ML estimates.

1. Ca2Zr3O8 (space group C2/m): ML-DFT (r2SCAN) hydrostatic bulk modulus 113 GPa
2. tetragonal Fe2Ga3Mn9NbZr3 (space group I4/m): ML-DFT (r2SCAN) hydrostatic bulk modulus 98 GPa
3. hexagonal Ir3La9Mn2Pd4Sn9 (space group P-62m): ML-DFT (r2SCAN) hydrostatic bulk modulus 85 GPa
4. orthorhombic C4H4AgF4N2SbO (space group Cmce): ML-r2SCAN+rVV10 hydrostatic bulk modulus 22 GPa
5. rhombohedral Pt3S8Zn (space group R-3m): ML-r2SCAN+rVV10 hydrostatic bulk modulus 30 GPa
6. rhombohedral CsErO2 (space group R-3m): ML-DFT (r2SCAN) hydrostatic bulk modulus 91 GPa
7. Hf3Au2Ge4 (space group C2/m): ML-DFT (r2SCAN) hydrostatic bulk modulus 130 GPa
8. orthorhombic Ba3I2Pd (space group Immm): ML-r2SCAN+rVV10 hydrostatic bulk modulus 23 GPa